Properties predicted by machine learning for known or invented materials (not first-principles results):

Calculations on a silver vacancy (V_Ag) in ScAgTeS (Cc) with ML-HSE (remark: further charges may be stable) yield a transition level above valence band (0/-1) of 0.04 eV.
Calculations on barium vacancy (V_Ba) diffusion in fluoralforsite (barium fluoride phosphate) (ion charge: 2, path: the easiest) with ML-r²SCAN on a learned potential's paths yield a migration barrier of 1.54 eV.
With ML-r²SCAN+rVV10 with HSE06 band edges, we obtain for Y3TaO7 (010)/MgGeN2 (010) a valence offset (film less substrate) of -0.26 eV.
Calculations on the a-SiO2/a-HfO2 interface with Th–Ra oxide interlayer (cation ratio 75:25) with ML-r²SCAN (remark: a learned potential made the glass; this method failed a lab check; the HfO2 is largely crystalline) yield a threshold shift of -0.646 V.
With ML-r²SCAN, we obtain for Pt2Si on AlGaN2(0001) an interface energy of 1.39 J/m².
With ML-r²SCAN, we obtain for YZn on amorphous HfO2 (remark: a learned potential made the glass; this method failed a lab check) an effective work function of 3.34 eV.
Calculations on the (10-14) surface of Ca5Nb4O15 (P-3c1) with ML-r²SCAN yield a surface energy of 1.09 J/m2.
Calculations on intermetallic Li6Zn9Cu2Rh (Pmc2_1) with ML-r²SCAN yield a bulk modulus of 70 GPa.
With ML-r²SCAN with HSE06's shift, we obtain for 91.9HfO2·4.3La2O3·3.8Nb2O5 glass (remark: a learned potential made the glass; this method failed a lab check) a predicted Tauc gap of 4.67 eV.
With ML-r²SCAN, we obtain for Y7B16Bi (11-22) (P6/mmm) a work function of 3.31 eV.
Calculations on a film of Pd (111) on Cu2MgSiS4 (110) with ML-r²SCAN+rVV10 with HSE06 band edges (remark: this method failed a lab check) yield an electron barrier of 1.99 eV.
Calculations on amorphous As48Ta43Y9 oxide with ML-r²SCAN (remark: a learned potential made the glass) yield a predicted gap with tail states of 3.59 eV.
Calculations on O dissolved in Co (hcp) at 600 K with ML-r²SCAN yield a free energy of segregation to grain boundaries of -0.89 eV.
Calculations on intermetallic Sc12Rh6Pd (Im-3) with ML-r²SCAN yield a predicted band gap of 0.00 eV.
Calculations on O migration by the vacancy mechanism in BaNb2O6 (Pbam) (charge: -2, path: the easiest) with ML-HSE06 on a learned potential's paths yield a migration barrier of 0.55 eV.
Calculations on the sodium lithium oxide NaLi3O3 (P1) with ML-HSE06, on the structure from r²SCAN yield an electronic permittivity in HSE06 of 2.55.
Calculations on the (112) face of magnesium platinum silicide MgPt5Si (P4/mmm) with ML-r²SCAN yield an adsorption energy of H2O by r2SCAN of -0.72 eV.
With ML-r²SCAN+U and HSE06, we obtain for PbVP2O8 (C2/m) an electronic permittivity of 3.82.
With an ML model of a learned potential, we obtain for Si0.72Sc0.2Al0.08O1.423N0.291 glass a density of 2.67 g/cm³.
With ML-r²SCAN+rVV10, we obtain for single-layer Sb2Te3 in contact with Cd (0001) a unrelaxed work of separation of 0.49 J/m².
With ML-r²SCAN, we obtain for the (110) face of yttrium silver thorium telluride YAgThTe4 (P2_1/m) a surface energy of 0.32 J/m2.
With ML-r²SCAN, we obtain for SrCaYTaO6 (P4/mmm) (at 300 K) an isotopically pure lattice thermal conductivity of 2.01 W/(m K).
With ML-r²SCAN+rVV10, we obtain for amorphous Co38Al36Si26 oxynitride with 22% N (remark: a learned potential made the glass) a density of 3.70 g/cm³.
With ML-r²SCAN, we obtain for the a-SiO2/a-HfO2 interface with Sn–Ga oxide interlayer (cation ratio 75:25) (remark: a learned potential made the glass; this method failed a lab check; the HfO2 is largely crystalline) a threshold shift of 0.019 V.